Learned estimates of DFT results for real and hypothetical materials:

melt-quenched amorphous Si8As17Sb18Se57
functional: ML-HSE06
remark: a learned potential made the glass
estimated gap without tail states: 2.2 eV

melt-quenched amorphous Si0.8Sc0.2O1.405N0.33
functional: ML-HSE06
remark: a learned potential made the glass
estimated gap with tail states: 4.6 eV

melt-quenched amorphous Si0.58Al0.28Sr0.14O0.86N0.573
functional: ML-r²SCAN
remark: a learned potential made the glass
estimated gap with tail states: 3.4 eV

melt-quenched amorphous Si0.84La0.1Mg0.06O1.238N0.435
functional: ML-HSE06
remark: a learned potential made the glass
estimated gap with tail states: 4.6 eV

amorphous As30Ge12Sb9S45Se4
functional: ML-r2SCAN+D3
remark: a learned potential made the glass
estimated gap without tail states: 1.9 eV

amorphous Y41Al30La23Si6 oxide
functional: ML-HSE06
remark: a learned potential made the glass
estimated gap with tail states: 5.2 eV

amorphous Si64Ta25Mg8Ti3 oxide
functional: ML-HSE06
remark: a learned potential made the glass
estimated gap with tail states: 4.9 eV

melt-quenched amorphous Mg0.38Sr0.33Si0.29O0.891N0.266
functional: ML-HSE06
remark: a learned potential made the glass
estimated gap with tail states: 3.5 eV

amorphous Si51Al29Y20 oxynitride with 22% N
functional: ML-HSE06
remark: a learned potential made the glass
estimated gap with tail states: 4.6 eV

amorphous Y36Sr34Si30 oxide
functional: ML-r²SCAN
remark: a learned potential made the glass
estimated gap with tail states: 4.1 eV

melt-quenched amorphous (SrO)0.512(Al2O3)0.163(SiO2)0.326
functional: ML-r²SCAN
remark: a learned potential made the glass
estimated gap with tail states: 4.1 eV

amorphous Si88Al12 oxynitride with 33% N
functional: ML-r²SCAN
remark: a learned potential made the glass
estimated gap with tail states: 3.8 eV

melt-quenched amorphous (SiO2)0.693(Sc2O3)0.307
functional: ML-r²SCAN
remark: a learned potential made the glass
estimated gap with tail states: 4.3 eV

melt-quenched amorphous As52Sb4S44
functional: ML-HSE06
remark: a learned potential made the glass
estimated gap without tail states: 2.2 eV

melt-quenched amorphous Ge22As27Te43Se8
functional: ML-r2SCAN+D3
remark: a learned potential made the glass
estimated gap without tail states: 1.1 eV

amorphous Si89La7Al4 oxynitride with 19% N
functional: ML-HSE06
remark: a learned potential made the glass
estimated gap with tail states: 4.7 eV